tetragonal Al$_3$ZnPd$_2$Zr$_3$ (I4/mmm, No. 139) by ML-r2SCAN => ω$_p$ 3.1 eV
Y2Ir5GaCu2 (P4/mbm) by ML-r2SCAN => ω$_p$ 3.4 eV